Machine-learning estimates (not simulated directly).

We ran ML-r2SCAN+rVV10 on Ta(110)/1L-HfS₂ and found that its unrelaxed work of separation is 2.54 J/m².
We ran ML-r2SCAN+rVV10 on PdTe₂/1L-PdS₂ and found that its unrelaxed work of separation is 0.30 J/m².
When Ir(100)/1L-SnS is calculated with ML-r2SCAN+rVV10, the unrelaxed work of separation is 2.86 J/m².
When monolayer PtS2 on PdTe2 is calculated with ML-r2SCAN+rVV10, the unrelaxed work of separation is 0.27 J/m².
When Ta₂Se/1L-InSe is calculated with ML-r2SCAN+rVV10, the unrelaxed work of separation is 0.30 J/m².
We ran ML-r2SCAN+rVV10 on monolayer phosphorene on ZrTe2 and found that its unrelaxed work of separation is 0.28 J/m².
When VSe₂/1L-ZrSe₂ is calculated with ML-r2SCAN+rVV10, the unrelaxed work of separation is 0.27 J/m².
We ran ML-r2SCAN+rVV10 on monolayer GaTe on Ni(100) and found that its unrelaxed work of separation is 1.36 J/m².